Surrogate-model predictions

trigonal Sc₂C(0001)/orthorhombic RuP₂(010) interface / surrogate r2SCAN+rVV10 (remark: this method failed a lab check: work of separation) / work of separation 3.45 J/m²
tetragonal CoPt(100)/orthorhombic GdAlO₃(001) interface / surrogate r2SCAN+rVV10 (remark: this method failed a lab check: work of separation) / work of separation 2.22 J/m²
TiSi₂(010) (Cmcm)/TaN(10-10) (P-62m) interface / surrogate r2SCAN+rVV10 / work of separation 3.68 J/m²
Im-3m Fe(110) on Pnma CuSbS2(100) / surrogate r2SCAN+rVV10 (remark: this method failed a lab check: work of separation) / work of separation 2.64 J/m²
face-centered cubic Pd(111)/cubic LaAlO₃(110) interface / surrogate r2SCAN+rVV10 (remark: this method failed a lab check: work of separation) / work of separation 1.49 J/m²
Fm-3m ZrN(100) on R-3m BaTiF6(10-10) / surrogate r2SCAN+rVV10 (remark: this method failed a lab check: work of separation) / work of separation 1.21 J/m²
CsCl-type YAg(111)/413 MAX phase AlTi₄N₃(0001) interface / surrogate r2SCAN+rVV10 / work of separation 3.13 J/m²
rhombohedral PdCoO₂(01-12)/cubic SrMg(110) interface / surrogate r2SCAN+rVV10 / work of separation 2.49 J/m²
P6/mmm SrPd5(11-21) on P63/mmc Ti2GaC(0001) / surrogate r2SCAN+rVV10 / work of separation 4.35 J/m²
ζ-Fe2N-type W₂C(111)/rutile-type RuO₂(110) interface / surrogate r2SCAN+rVV10 / work of separation 4.08 J/m²
CrB-type TaB(010)/orthorhombic FeB(110) interface / surrogate r2SCAN+rVV10 / work of separation 4.75 J/m²
rhombohedral ZnGeO₃(0001)/trigonal AlPO₄(0001) interface / surrogate r2SCAN+rVV10 / work of separation 1.92 J/m²